Estimates from a network trained on simulations for real and hypothetical materials:

We ran ML-r²SCAN on CaPtF$_6$ (calcium hexafluoroplatinate(IV)) (P-31c) and found that its ω$_{LO}$,max at Γ is 653 cm-1. We ran ML-r2SCAN+U on WO(BiO4) (Cc) and found that its ω$_{LO}$,max at Γ is 959 cm-1. We ran ML-r²SCAN on lithium chromium copper oxide (LiCr$_6$Cu$_2$O$_{20}$) (C2/c) and found that its ω$_{LO}$,max at Γ is 1072 cm-1. We ran ML-r2SCAN+rVV10 on TeO$_2$F$_2$ (Cmcm) and found that its ω$_{LO}$,max at Γ is 941 cm-1. When thallium neodymium telluride (TlNdTe$_2$) (R-3m) is calculated with ML-r2SCAN+rVV10, the ω$_{LO}$,max at Γ is 155 cm-1. We ran ML-r2SCAN+rVV10 on Sr$_3$(SH)$_4$S (P-3m1) and found that its ω$_{LO}$,max at Γ is 2898 cm-1. When SrSbO$_2$Cl (P2$_1$/m) is calculated with ML-r²SCAN, the ω$_{LO}$,max at Γ is 665 cm-1. We ran ML-r2SCAN+rVV10 on Na$_2$AlInSe$_2$S$_2$ (P-1) and found that its ω$_{LO}$,max at Γ is 472 cm-1. When SrLi$_3$(PO$_4$)$_3$ (Imma) is calculated with ML-r2SCAN+U, the ω$_{LO}$,max at Γ is 1249 cm-1. We ran ML-r²SCAN on Li3PO4 (Pmn21) and found that its ω$_{LO}$,max at Γ is 1126 cm-1. We ran ML-r²SCAN on sodium copper titanium oxide (Na$_2$Cu$_2$Ti$_4$O$_{11}$) (P-1) and found that its ω$_{LO}$,max at Γ is 882 cm-1. We ran ML-r²SCAN on SrMg3S4 (Pmmm) and found that its ω$_{LO}$,max at Γ is 384 cm-1. We ran ML-r²SCAN on LiTmSiO$_4$ (Pnma) and found that its ω$_{LO}$,max at Γ is 1076 cm-1. We ran ML-r²SCAN on NaBiS$_2$ (sodium bismuth disulfide) (P2/c) and found that its ω$_{LO}$,max at Γ is 279 cm-1. When Ca₂H₁₂NbPt₃Sb (P-1, no. 2) is calculated with ML-r²SCAN, the ω$_{LO}$,max at Γ is 2239 cm-1. When MoOCl$_3$ (molybdenum trichloride oxide) (P2$_1$/c) is calculated with ML-r2SCAN+U+rVV10, the ω$_{LO}$,max at Γ is 1078 cm-1. When La$_4$N$_2$Po$_3$ (C2/m) is calculated with ML-r2SCAN+rVV10, the ω$_{LO}$,max at Γ is 550 cm-1. When BaSbF$_7$ (P-1) is calculated with ML-r²SCAN, the ω$_{LO}$,max at Γ is 692 cm-1. When TaO(VO$_4$) (Cc) is calculated with ML-r2SCAN+U, the ω$_{LO}$,max at Γ is 1044 cm-1. We ran ML-r²SCAN on Ca2Gd2O5 (Fdd2) and found that its ω$_{LO}$,max at Γ is 602 cm-1. When BaZnO$_2$ (barium zinc oxide) (Pnma) is calculated with ML-r2SCAN+rVV10, the ω$_{LO}$,max at Γ is 628 cm-1. We ran ML-r²SCAN on calcium lanthanum aluminum oxide (CaLaAl$_3$O$_7$) (P2$_1$) and found that its ω$_{LO}$,max at Γ is 949 cm-1. When zirconium titanium oxide (ZrTi$_3$O$_8$) (Pca2$_1$) is calculated with ML-r²SCAN, the ω$_{LO}$,max at Γ is 841 cm-1. We ran ML-r²SCAN on Mg2PdO4 (P4122) and found that its ω$_{LO}$,max at Γ is 695 cm-1. We ran ML-r²SCAN on Li$_2$Sc$_7$Ag$_3$Sb$_3$Au$_2$ (Cmc2$_1$) and found that its ω$_{LO}$,max at Γ is 347 cm-1. We ran ML-r2SCAN+rVV10 on cadmium mercury telluride (Cd$_2$HgTe$_3$) (Cc) and found that its ω$_{LO}$,max at Γ is 161 cm-1. We ran ML-r²SCAN on gadolinium aluminum gallium sulfide (Gd$_3$AlGaS$_7$) (P1) and found that its ω$_{LO}$,max at Γ is 466 cm-1. When TaH$_4$F (I-4) is calculated with ML-r2SCAN+rVV10, the ω$_{LO}$,max at Γ is 2198 cm-1. When Cd2YLaO5 (Ima2) is calculated with ML-r²SCAN, the ω$_{LO}$,max at Γ is 622 cm-1. When Ag$_2$Al$_2$TeSe$_3$ (C2) is calculated with ML-r2SCAN+rVV10, the ω$_{LO}$,max at Γ is 386 cm-1. When O$_2$Ag$_2$AsP (P-6m2) is calculated with ML-r2SCAN+rVV10, the ω$_{LO}$,max at Γ is 1066 cm-1. We ran ML-r2SCAN+rVV10 on C7H6N2P (P21/m) and found that its ω$_{LO}$,max at Γ is 3318 cm-1.